Predictions of a model fitted to DFT for real and hypothetical materials (not first-principles results).

Q: What does ML-r²SCAN give for a neutral Ti vacancy in Cu2CdTiTe4 [I-42m] (Ti-rich)?
A: The ΔE_f is 3.11 eV.